formula & space group & case & method & remark & result \\
\hline
Na$_{2}$S$_{2}$O$_{7}$ & Cmc2$_{1}$ & (110) facet, from the bulk band edges & ML-r²SCAN & - & valence band maximum below the vacuum level 7.6 eV \\
rhombohedral Bi$_{4}$Se$_{3}$ (0001) on hexagonal BN (0001) & - & - & ML-r2SCAN+rVV10 with HSE06 band edges & this method failed a lab check & n-type barrier height 3.1 eV \\